Formula; Symmetry; Theory; Mean sound speed [km/s]
La5BiO4; I4/mmm; ML-r²SCAN+rVV10; 2.65
CaPdMg; Pnma; ML-DFT (r2SCAN); 2.65